PtCs2Si2 (No. 2), (2-10) surface plane by ML-r2SCAN+rVV10 → surface energy 0.33 J/m²